Estimates for ideal, clean interfaces

- cubic NbC(100) with a B2 NdCd(111) overlayer: surrogate r²SCAN+rVV10 work of separation 1.9 J/m²
- CuPd(110) on W-ended WC(0001) (tungsten carbide structure): surrogate r²SCAN+rVV10 (remark: this method has passed no lab check, and failed one on pairs that react) work of separation 4.6 J/m²
- orthorhombic CoGe2(201) with a C15 PrPt2(110) overlayer: surrogate r²SCAN+rVV10 work of separation 2.9 J/m²
- P4/mmm NbIr(101) on P-6m2 MoP(10-11): surrogate r²SCAN+rVV10 work of separation 4.2 J/m²